# Values estimated by a neural network for materials that may not exist (not first-principles results)

We ran ML-r2SCAN+U and HSE06 on CsBa2Mn2F11 in I4/mmm and found that its electronic contribution to the dielectric constant is 2.3.
We ran ML-r²SCAN on LiBSe2 in I-42d and found that its electronic contribution to the dielectric constant is 5.9.
We ran ML-r2SCAN+U and HSE06 on C4H8CoO7 in P-1 and found that its electronic contribution to the dielectric constant is 2.6.
We ran ML-r²SCAN on cadmium iodate in P2_12_12 and found that its electronic contribution to the dielectric constant is 3.9.
We ran ML-r²SCAN on K3ZnH5 in I4/mcm and found that its electronic contribution to the dielectric constant is 2.8.
We ran ML-r2SCAN and HSE06 on CsNp(MnO4)2 in P-1 and found that its electronic contribution to the dielectric constant is 3.7.
When Li3VS4 in P-43m is calculated with ML-HSE, the electronic contribution to the dielectric constant is 3.3.
When Gd2Se2O7 in C2/m is calculated with ML-HSE, the electronic contribution to the dielectric constant is 3.3.
We ran ML-HSE on Na2TiO3 in Pca2_1 and found that its electronic contribution to the dielectric constant is 2.7.
When Co3TeO5F3 in I4_1/amd is calculated with ML-r²SCAN, the ion-clamped dielectric constant (r²SCAN) is 4.6.
When Cs2PdSe2 in Cmc21 is calculated with ML-r²SCAN, the ion-clamped dielectric constant (r²SCAN) is 5.9.
When LiV2O5 in Pmn21 is calculated with ML-r2SCAN+U and HSE06, the electronic contribution to the dielectric constant is 4.0.
When Nd2HfTi4SiO15 in Cmmm is calculated with ML-r²SCAN, the electronic contribution to the dielectric constant is 5.2.
When La2Sn2O7 in Fd-3m is calculated with ML-HSE, the electronic contribution to the dielectric constant is 4.0.
We ran ML-r²SCAN on Sr5In2Se6 in R-3m and found that its ion-clamped dielectric constant (r²SCAN) is 6.0.
We ran ML-HSE on OsSb2 in Pnnm and found that its electronic contribution to the dielectric constant is 17.
We ran ML-r²SCAN on Ga2AlAs3 in C222_1 and found that its ion-clamped dielectric constant (r²SCAN) is 10.
We ran ML-r²SCAN on Tl4As2O7 in C2/c and found that its ion-clamped dielectric constant (r²SCAN) is 4.4.
We ran ML-HSE on YIrTeS2 in Pnma and found that its electronic contribution to the dielectric constant is 12.
We ran ML-r²SCAN on Ca4ZnO5 in C2/m and found that its ion-clamped dielectric constant (r²SCAN) is 3.8.
We ran ML-r²SCAN on SrCaH4 in P4/nmm and found that its ion-clamped dielectric constant (r²SCAN) is 3.9.
When Hg2SnGeP4 in I-4 is calculated with ML-r2SCAN and r2SCAN+rVV10, the electronic contribution to the dielectric constant is 15.
We ran ML-r2SCAN+U and HSE06 on Mn21V2B3Ir5O32 in C2/c and found that its electronic contribution to the dielectric constant is 5.0.
We ran ML-r²SCAN on calcium hexaborate in P2_1/c and found that its electronic contribution to the dielectric constant is 2.5.
When C14H4O6 in P2_1/c is calculated with ML-r²SCAN, the electronic contribution to the dielectric constant is 3.6.
We ran ML-HSE on NiWSiO6 in Cc and found that its electronic contribution to the dielectric constant is 4.3.
When Ca2CuV3O8 in Cm is calculated with ML-PBEsol+U, the electronic contribution to the dielectric constant is 6.7.
When ScGa2AlO6 in P2_1/m is calculated with ML-r²SCAN, the electronic contribution to the dielectric constant is 3.8.
When Ca2Cr2O7 in C2/m is calculated with ML-HSE, the electronic contribution to the dielectric constant is 3.8.
We ran ML-r²SCAN on K2Na2CdP2 in R-3m and found that its ion-clamped dielectric constant (r²SCAN) is 4.8.
When TiSi2Sn3O12 in Pc is calculated with ML-HSE, the electronic contribution to the dielectric constant is 3.7.
We ran ML-HSE on Ba4Hf3O10 in I4/mmm and found that its electronic contribution to the dielectric constant is 4.0.